Estimates, from a fitted model

# ML-estimated volume per atom [Å³]; ML-estimated Debye temperature [K]; ML-estimated formation energy [eV/atom]; ML-estimated highest phonon frequency ω_max [cm⁻¹]; ML-estimated shear modulus [GPa]
CaSe3 is 25.0, 228, -1.09, 260, 20.0
RbReSeO3 is 21.6, 168, -1.54, 860, 10.2
Ho0.25Sm0.75TiGe is 21.2, 305, -0.76, 270, 48.7
SmSiTe2Rh2 is 21.3, 252, -0.97, 400, 43.3
TlGe2Br5 is 30.9, 130, -0.70, 210, 8.1
ZrMnSe3 is 23.4, 220, -1.24, 250, 23.7
Ca2Si2Te2P2O7 is 16.05, 353, -2.43, 1000, 30.8
BaZn2H8Os is 11.22, 286, -0.28, 1800, 24.1
Cd3Cu6As4S12 is 20.4, 270, -0.36, 390, 23.6
Dy2H4Mo3O12 is 12.20, 350, -2.21, 2000, 31.0
Sr2Nb2WO10 is 13.43, 377, -2.95, 930, 46.9
Cu3Sb0.8Sn0.2S4 is 19.62, 296, -0.31, 340, 26.5
Sr3GaRhO6 is 13.36, 430, -2.52, 630, 64
N2NiO2Pb2 is 15.98, 201, -0.40, 1000, 23.8
Sc6Zn23In is 16.48, 357, -0.36, 260, 52
Zr3Nb2Ga4 is 18.26, 374, -0.60, 290, 77